compound; symmetry; case; method; E_form [eV]
La3CuIn5; P-62m, no. 189; neutral In vacancy (V(In)), In-rich; ML-DFT-r2SCAN; 1.4